Approximate values from a learned model (not calculations):

## Co$_2$LiNa$_3$O$_6$ (C2)
ML-r2SCAN+U results
energy separation to the next valence band of the same spin: 0.056 eV

## Co2AsN (P21/m)
ML-r²SCAN results
elastic constant C$_{66}$: 83.5 GPa

## MgCaTm$_2$Se$_4$ (P2/m)
ML-r2SCAN+rVV10 results
Young's modulus: 107 GPa

## Y5Al9Ga6Sn15 (P4mm)
ML-r²SCAN results
universal anisotropy: 0.78